Within ML-r²SCAN+rVV10, NbK2TeSe (space group I-4) is found to have an effective mass (holes) of 3.9 mₑ.
NH5YBP2O9 (space group P2_1/c) was studied in ML-DFT (r2SCAN), where its effective mass (holes) equals 15.4 mₑ.